# Machine-learning estimates (not first-principles results)

Calculations on Y2MnO4(PO4) (I-4m2) with ML-DFT (r2SCAN) yield a largest clamped film e31f of 0.52 C/m².

Calculations on Ag2YInS4 (I-4, #82) with ML-DFT (r2SCAN) yield a largest clamped film e31f of 0.41 C/m².

Calculations on Li2ZnGeO4 (Pmn2_1, #31) with ML-DFT (r2SCAN) yield a largest clamped film e31f of 0.81 C/m².

Calculations on LaInO2Te (I4mm, #107) with ML-DFT (r2SCAN) yield a largest clamped film e31f of 1.14 C/m².

Calculations on Ag2HgOI2 (Cmc2_1, #36) with ML-r2SCAN+rVV10 and r2SCAN yield a largest clamped film e31f of 0.315 C/m².

Calculations on MgZnNiF6 (P4_2nm, #102) with ML-r2SCAN+U and HSE06 yield a largest clamped film e31f of 0.0184 C/m².

With ML-DFT (r2SCAN), we obtain for Sr2ZnZrS5 (Cmc2_1, #36) a largest clamped film e31f of 0.265 C/m².

With ML-r2SCAN+rVV10 and r2SCAN, we obtain for Ga2Te2Se (Cc, #9) a largest clamped film e31f of 0.183 C/m².

Calculations on GaTaO4 (I41md) with ML-r2SCAN+U and HSE06 yield a largest clamped film e31f of 0.70 C/m².

With ML-DFT (r2SCAN), we obtain for Y3GaO6 (Cmc2_1, #36) a largest clamped film e31f of 0.45 C/m².

With ML-DFT (r2SCAN), we obtain for AgScSeS (R3m, #160) a largest clamped film e31f of 0.66 C/m².

With ML-DFT (r2SCAN), we obtain for Ca3HfRh2O8 (Pmc2_1, #26) a largest clamped film e31f of 1.08 C/m².

Calculations on YBiO3 (R3c) with ML-DFT (r2SCAN) yield a largest clamped film e31f of 4.8 C/m².

With ML-DFT (r2SCAN), we obtain for CaMg11Ga12O30 (Cm) a largest clamped film e31f of 0.260 C/m².

Calculations on AgInSnS4 (I-4, #82) with ML-r2SCAN+rVV10 and r2SCAN yield a largest clamped film e31f of 0.357 C/m².

With ML-r2SCAN and HSE06, we obtain for TlVAs2S7 (C2, #5) a largest clamped film e31f of 0.55 C/m².

Calculations on Zn2BTaO6 (R3) with ML-DFT (r2SCAN) yield a largest clamped film e31f of 1.57 C/m².

Calculations on Nb2Co2InSe (I-42d) with ML-DFT (r2SCAN) yield a largest clamped film e31f of 1.41 C/m².

With ML-DFT (r2SCAN), we obtain for CdZnO2 (P3m1, #156) a largest clamped film e31f of 1.60 C/m².

Calculations on CdMgO2 (P-4m2) with ML-DFT (r2SCAN) yield a largest clamped film e31f of 1.03 C/m².

With ML-DFT (r2SCAN), we obtain for Ga7S10 (R32) a largest clamped film e31f of 0.095 C/m².

Calculations on Hg3AsS4Br (P6_3mc, #186) with ML-DFT (r2SCAN) yield a largest clamped film e31f of 0.158 C/m².

With ML-DFT (r2SCAN), we obtain for Ca2Al2SiO7 (P2_1, #4) a largest clamped film e31f of 0.48 C/m².

Calculations on Na3SI (R3, #146) with ML-DFT (r2SCAN) yield a largest clamped film e31f of 0.192 C/m².